Estimates, from a fitted model

# ML-estimated enthalpy of formation [eV/at.]; ML-estimated Debye temperature [K]; ML-estimated incompressibility [gigapascals]; ML-estimated highest optical mode frequency [cm-1]
Cd$_{2}$Os 0.22, 233, 110, 201
Nd$_{4}$Al$_{23}$Pt$_{6}$ -0.76, 379, 110, 361
Ba$_{2}$CaH$_{6}$ -0.63, 312, 36, 1144
NiBr2O6 -0.25, 288, 32, 911
CoTa$_{1.76}$Nb$_{0.24}$O$_{6}$ -2.68, 471, 200, 891
RuClO [P2$_{1}$/c, no. 14] -0.93, 269, 47, 668
Ho$_{2}$Cu$_{2}$S$_{5}$ -1.45, 273, 73, 369
CeCd2 -0.35, 181, 53, 139